{"formula": "orthorhombic Gd10Hf3Zr2F30", "sg": "Ima2, no. 46", "xc": "ML-HSE06", "optical dielectric constant": 3.84}